Machine-learning estimates, not calculations

TbMg(111)/LiRhO$_{2}$(0001) stack | ML-predicted r2SCAN+rVV10 (remark: this method failed a lab check: work of separation) | work of separation 2.9 J/m²
Pd$_{4}$Se(100)/Cr$_{5}$B$_{3}$(001) stack | ML-predicted r2SCAN+rVV10 | work of separation 4.9 J/m²
Sc(0001) on WSi$_{2}$(101) | ML-predicted r2SCAN+rVV10 (remark: this method has passed no lab check, and failed one on pairs that react) | work of separation 3.9 J/m²
VB(001)/PdCoO$_{2}$(01$\bar{1}$2) stack | ML-predicted r2SCAN+rVV10 | work of separation 3.2 J/m²